# Properties predicted by machine learning for real and hypothetical materials

[ML-r2SCAN meta-GGA] Pd6MoAlMg6 [R-3]: D(EF) = 0.42 per eV per atom
[ML-r2SCAN meta-GGA] Nb4K3N8 [P-4]: D(EF) = 0.32 per eV per atom
[ML-r2SCAN meta-GGA] AuAg8F6 [P-3]: D(EF) = 0.13 per eV per atom
[ML-r2SCAN+rVV10] In4Ge2AsSi [P2/m]: D(EF) = 0.25 per eV per atom